These calculated values have been blurred a little, so none is exact

crystal & space group & case & method & remark & result \\
\hline
monoclinic HfO2 & P21/c & C on O's site next to Nb on Hf's site & approximate DFT-HSE06 & C_O–Nb_Hf(+5) may not be converged & (+5/+4) CTL above the VBM 2.64 eV \\
4H-SiC & P63mc & Cl on C's site & approximate DFT-HSE06 & - & (0/-1) CTL below the CBM 0.81 eV \\
wurtzite AlN & P63mc & Hf on Al's site next to Y on Al's site & approximate DFT-HSE06 & - & binding energy for Hf_Al^0 + Y_Al^0 -> (Hf_Al–Y_Al)^0 (positive means attraction) 0.05 eV \\
α-Al2O3 & R-3c & Zn on Al's site next to interstitial H & approximate DFT-HSE06 & - & binding energy for Zn_Al^-1 + H_i^+1 -> (Zn_Al–H_i)^0 (positive means attraction) 0.48 eV \\
quartz (silica) & P3221 & gallium substituting for silicon next to tin substituting for silicon (GaSi–SnSi) & approximate DFT-HSE06 & - & binding energy for Ga_Si^-1 + Sn_Si^0 -> (Ga_Si–Sn_Si)^-1 (positive means attraction) -0.25 eV \\
wurtzite ZnO & P63mc & Al on Zn's site next to Sn on Zn's site & approximate DFT-HSE06 & - & (+3/+1) CTL below the CBM -0.07 eV \\
beta-Ga2O3 & C2/m & F on O's site next to a vacancy of Ga & approximate DFT-HSE06 & v_Ga can rearrange into a lower defect & binding energy for F_O^+1 + V_Ga^-1 -> (F_O–V_Ga)^0 (positive means attraction) 0.94 eV \\
h-boron nitride & P63/mmc & carbon substituting for boron (CB) & approximate DFT-HSE06 & - & (0/-1) CTL above the VBM 5.73 eV \\
monoclinic zirconia & P21/c & silicon substituting for zirconium next to tantalum substituting for zirconium (SiZr–TaZr) & approximate DFT-HSE06 & some electrons of Si_Zr–Ta_Zr(-2) may be the host's own & (-1/-2) CTL below the CBM 0.1 eV \\
diamond cubic Si & Fd-3m & Sb on Si's site next to a vacancy of Si & approximate DFT-HSE06 & - & binding energy for Sb_Si^+1 + V_Si^-1 -> (Sb_Si–V_Si)^0 (positive means attraction) 1.04 eV \\
IGZO & P2/m & aluminum substituting for gallium next to fluorine in an interstitial position (Al_Ga–F_i), ordered arrangement of the alloy atoms & approximate DFT-HSE06 & Al_Ga–F_i can rearrange into a lower defect; F_i can rearrange into a lower defect & binding energy for Al_Ga^0 + F_i^-1 -> (Al_Ga–F_i)^-1 (positive means attraction) -0.11 eV \\
β-silicon nitride & - & titanium substituting for silicon next to a vacancy on the nitrogen sublattice (TiSi–VN) & approximate DFT-HSE06 & - & (-1/-2) CTL above the VBM 4.24 eV \\
HZO & Pc & aluminum substituting for zirconium next to tantalum substituting for hafnium (AlZr–TaHf), ordered arrangement of the alloy atoms & approximate DFT-HSE06 & some electrons of Al_Zr–Ta_Hf(-3) may be the host's own & binding energy for Al_Zr^-1 + Ta_Hf^-2 -> (Al_Zr–Ta_Hf)^-3 (positive means attraction) 0.22 eV \\
gallium nitride & - & magnesium substituting for gallium next to fluorine in an interstitial position (Mg_Ga–F_i) & approximate DFT-HSE06 & Mg_Ga–F_i can rearrange into a lower defect; F_i can rearrange into a lower defect & binding energy for Mg_Ga^-1 + F_i^-1 -> (Mg_Ga–F_i)^-2 (positive means attraction) 0.2 eV \\
A-lanthanum oxide & - & fluorine substituting for oxygen next to a vacancy on the oxygen sublattice (FO–VO) & approximate DFT-HSE06 & a level of F_O(0) may be missing & binding energy for neutral pair from neutral constituents (positive means attraction) 0.26 eV \\
gallium arsenide & - & tin substituting for gallium next to a vacancy on the arsenic sublattice (SnGa–VAs) & approximate DFT-HSE06 & Sn_Ga–v_As can rearrange into a lower defect & (+2/0) CTL above the VBM 0.66 eV \\
indium phosphide & - & sulfur substituting for phosphorus next to a vacancy on the phosphorus sublattice (SP–VP) & approximate DFT-HSE06 & - & binding energy for EF at the VBM (positive means attraction) -0.88 eV \\